Estimated by a model fitted to DFT

cubic Ir (111) deposited on orthorhombic PdF₄ (100) was studied in ML-r2SCAN+rVV10 (remark: this method failed a lab check: work of separation), where its work of separation equals 3.2 J m⁻². Within ML-r2SCAN+rVV10, TiO₂ (110) [P4₂/mnm] deposited on rhombohedral CdCN₂ (01-12) is found to have a work of separation of 0.7 J m⁻². Within ML-r2SCAN+rVV10, cubic CsPbCl₃ (110) deposited on orthorhombic CaH₂ (011) is found to have a work of separation of 0.7 J m⁻². Within ML-r2SCAN+rVV10, orthorhombic BaCO₃ (101) deposited on pyrochlore La₂Sn₂O₇ (100) is found to have a work of separation of 1.2 J m⁻². rhombohedral Ti₅Al₂C₃ (0001) deposited on orthorhombic Ti₃B₄ (001) was studied in ML-r2SCAN+rVV10, where its work of separation equals 3 J m⁻². Within ML-r2SCAN+rVV10, hexagonal Ti₃Se₄ (10-10) deposited on trigonal CaSb₂O₆ (10-11) (remark: this method failed a lab check: work of separation) is found to have a work of separation of 2.2 J m⁻². I41/amd Sn(110) on Ia-3 Dy2O3(110) was studied in ML-r2SCAN+rVV10 (remark: this method failed a lab check: work of separation), where its work of separation equals 0.9 J m⁻². orthorhombic ZnSb (010) deposited on trigonal CaMg₂As₂ (10-11) was studied in ML-r2SCAN+rVV10, where its work of separation equals 0.6 J m⁻². Within ML-r2SCAN+rVV10, Fd-3m C(100) on Fm-3m KCl(110) is found to have a work of separation of 0.8 J m⁻². Within ML-r2SCAN+rVV10, tetragonal CoSn₂ (100) deposited on γ′-Cu₃Al (001) is found to have a work of separation of 2 J m⁻². cubic VH₂ (111) deposited on rock-salt HoAs (100) was studied in ML-r2SCAN+rVV10, where its work of separation equals 1.3 J m⁻². tetragonal Mo₅Si₃ (100) deposited on η′-Cu₆Sn₅ (100) was studied in ML-r2SCAN+rVV10, where its work of separation equals 3.2 J m⁻².